1. BaO (space group #225), substitutional chlorine impurity at the oxygen site, growth conditions most conducive to defect formation: ML-r2SCAN with HSE06 band edges (remark: further charges may be stable) formation energy with Fermi level in mid gap -0.33 eV
2. TeSe₃O (space group #1), substitutional fluorine impurity at the oxygen site, growth conditions most conducive to defect formation: ML-r2SCAN+rVV10 with HSE06 band edges (remark: further charges may be stable) formation energy with Fermi level in mid gap 0.51 eV
3. In6Se7 (space group P21/m), As on Se's site, in the growth that favours it most: ML-r2SCAN+rVV10 with HSE06 band edges (remark: further charges may be stable) formation energy with Fermi level in mid gap 0.40 eV
4. BaZn2Si2O7 (space group Cmcm), interstitial N, in the growth that favours it most: ML-r2SCAN with HSE06 band edges (remark: further charges may be stable) formation energy with Fermi level in mid gap 4.78 eV
5. Ba₅Ge₂N₆ (space group #15), substitutional manganese impurity at the germanium site: an ML model of the study of a defect (r2SCAN, against HSE06's band edges) (remark: further charges may be stable) defect's formation energy in mid-gap, under the growth that favours it 0.28 eV
6. ordered Ga₀.₅Al₀.₅Ge₀.₅Si₀.₅As (space group #156), interstitial lithium atom, growth conditions most conducive to defect formation: ML-r2SCAN with HSE06 band edges (remark: further charges may be stable) formation energy with Fermi level in mid gap 0.64 eV
7. In2AsP (space group P-4m2), Be on As's site, in the growth that favours it most: ML-r2SCAN+rVV10 with HSE06 band edges (remark: further charges may be stable) formation energy with Fermi level in mid gap 1.51 eV
8. Mg₂ZnWN₄ (space group #31), substitutional silicon impurity at the tungsten site: an ML model of the study of a defect (r2SCAN+rVV10, against HSE06's band edges, with one trapped carrier's self-interaction removed) (remark: further charges may be stable) defect's formation energy in mid-gap, under the growth that favours it 2.93 eV
9. Li₄U₂(As₂Se₆)₃ (space group #2), lithium monovacancy, growth conditions most conducive to defect formation: ML-r2SCAN+rVV10 with HSE06 band edges (remark: further charges may be stable) formation energy with Fermi level in mid gap 0.37 eV
10. SiSeS (space group #14), interstitial cadmium atom: an ML model of the study of a defect (r2SCAN+rVV10, against HSE06's band edges) (remark: further charges may be stable) defect's formation energy in mid-gap, under the growth that favours it 2.09 eV
11. ordered Sb₂Se₂.₆₂₅S₀.₃₇₅ (space group #2), interstitial aluminum atom: an ML model of the study of a defect (r2SCAN+rVV10, against HSE06's band edges) (remark: further charges may be stable) defect's formation energy in mid-gap, under the growth that favours it 1.35 eV
12. CaSr₂O₃ (space group #164), native strontium interstitial, growth conditions most conducive to defect formation: ML-r2SCAN with HSE06 band edges (remark: further charges may be stable) formation energy with Fermi level in mid gap 3.49 eV